All values below are estimates from a machine-learned model of what the named method would give, not calculations or measurements. Some random noise has been added.

The short answer is that the ML-HSE06 pair binding energy (neutral charge states, negative if unbound) for the nearest-neighbour pair of an interstitial Ni atom and one H atom in an interstitial position in bulk 2H-WS2 is about 1.00 eV.
Based on ML-r2SCAN, the interfacial dopant segregation energy for an interface between HfGe2 (C49) and Si(110) containing substitutional Zn (remark: an idealized interface) is estimated at -1.63 eV.
Checked the ML-HSE06 binding energy (energy released when two neutral defects form a neutral pair) for WSe2 (P63/mmc) containing Fe at an interstitial site and an extra Li atom between lattice sites as nearest neighbours and got about 0.7 eV.
In this work, the binding energy (cost of moving the two defects far apart, all species neutral) for the Pd_i defect paired with S substituting for Si at nearest-neighbour distance in SiGe, ordered as zinc blende (the real alloy is random) at the ML-HSE06 level is 1.2 eV.
Our ML-HSE06 estimate of the association energy (energy released on pairing, with all species neutral) for the first-neighbour pair formed by the Zr interstitial and a single Mn interstitial in bixbyite In2O3 is -1.0 eV.
For a system consisting of C substituting for Si placed at the Cd (hcp)-on-SiGe(110) interface (remark: an idealized interface), the ML-r2SCAN interfacial dopant segregation energy is -0.53 eV.
For Sr(001) bonded to orthorhombic perovskite-type LaScO3(100) with 8.7e14 O atoms per square centimetre in between (remark: not checked against measurements), the ML-r2SCAN film-substrate work of separation (including relaxation, with the impurity remaining on the surface where it is more stable) is 0.6 J/m2.
For the nearest-neighbour pair of substitutional S on the F site and a single Cu interstitial in fluorite CaF2, the ML-HSE06 pair binding energy (energy of the isolated neutral defects minus that of the neutral pair) is 5.84 eV.
The ML-r2SCAN+rVV10 number for the relaxed work of separation of the RuAl(110)-on-LaScO3(001) (orthorhombic perovskite structure) interface carrying an amount of F equivalent to 0.56 ML (remark: this method failed a lab check: a work of adhesion's change between two substrates) is about 1.6 J/m2.
For the work of separation for the Pt(001)/PtCoO2(01-12) (delafossite structure) stack with 5.8e14 atoms/cm² of C between the layers (remark: not checked against measurements), the ML-r2SCAN value is 1.4 J/m2.
At the ML-r2SCAN level, the interfacial segregation energy (energy at the preferred interface site, taking the semiconductor interior as zero) for the Na_i defect in the interfacial region of alpha-FeSi2/SiGe(001) (remark: an idealized interface) is -2.1 eV.
The value we adopt for the ML-HSE06 pair binding energy (energy of the isolated neutral defects minus that of the neutral pair) of interstitial Cu trapped at an empty O lattice site in In2O3 (Ia-3) is 1.1 eV.
Note on Ta(110) on In2O3(110) (bixbyite structure) with N impurities at 4.1e14 cm⁻² where the two meet (remark: this method failed a lab check: a work of adhesion's change between two substrates): relaxed separation energy per unit area with ML-r2SCAN+rVV10 is 2.6 J/m².
Applied to Sc at a site normally held by Hf immediately neighbouring the Fe_i defect in monoclinic HfO2, ML-HSE06 gives the pair stabilization energy (energy saved by combining two neutral defects into a neutral complex) as about 4.8 eV.
In this work, the relaxed separation work for Cu(001) on TiO2-ended BaTiO3(001) (cubic perovskite structure) with 5.0e14 Si atoms per square centimetre trapped beneath the film (remark: not checked against measurements) at the ML-r2SCAN level is 1.1 J/m².
Note on Sb substituting for Si at the junction of SrGe and Si(110) (remark: an idealized interface): segregation energy (energy change on moving the dopant from inside the semiconductor to its most stable interface site) with ML-r2SCAN is -1.4 eV.
Checked the ML-r2SCAN segregation energy for B on a host lattice site at the interface that Ge(110) forms with Ni3Si (Cu3Au type) (remark: an idealized interface) and got about -0.4 eV.
What does ML-HSE06 give for the pairwise binding energy of one Nb atom in an interstitial position as a nearest neighbour of the H-on-O substitution in ZrSiO4 (I41/amd) (remark: all defects neutral)? about 2.14 eV.
